Estimates, from a fitted model

# ML-estimated bulk modulus [GPa]; ML-estimated thermal conductivity λ [W/(m K)]; ML-estimated volume per atom [Å³ per atom]; ML-estimated Young's modulus [GPa]; ML-estimated enthalpy of formation [eV per atom]
Fe0.8Al0.2CoO2.968 = 220 8.2 9.48 230 -1.69
CsAg = 8.7 1.64 44.9 12 0.00
LiRu3Zn1.2Cu0.8O8 (Fd-3m) = 179 3.88 10.45 150 -1.31
CuH2 = 60 5.9 7.43 75 0.13
Nb3SiC = 218 20.5 14.31 310 -0.67
YRuO3 = 189 4.26 11.47 190 -2.52
CeSb3Pt = 91 1.83 25.2 100 -0.83
K3TaFeF11 = 34.1 1.48 15.14 44 -3.17
CuCa(CO3)2 = 84 3.77 10.84 100 -1.88
Ca2TiO4 = 139 3.25 12.30 200 -3.43
Ni2SnSe = 107 21.2 16.09 110 -0.36
KCdBi = 22.0 1.34 34.8 31 -0.36
BiLiMo2O8 = 75 1.44 13.11 80 -1.91
Mg0.7N0.15Cu0.15F0.4B1.6 = 136 16.8 9.39 220 -1.01
SrPt1.5Sb1.5Si0.32 = 90 7.2 23.0 80 -0.90
TlLaO3 = 133 2.40 15.18 120 -2.31
ZrSnS = 110 20.1 20.2 150 -1.26
Sc3RhGe3 (Pnma) = 113 3.49 17.99 170 -0.97
ReIr3 = 362 66 14.11 577 -0.18
Na2Sn2Se2S = 24.9 0.64 26.2 35 -0.79
HfTa2 = 147 18.7 19.73 120 -0.05
CePdRu = 138 9.4 18.57 100 -0.57
Zn0.9Co0.1I2O6 (P21) = 25.9 1.29 14.90 43 -0.68
Ni2Sb = 149 30.3 14.10 140 -0.23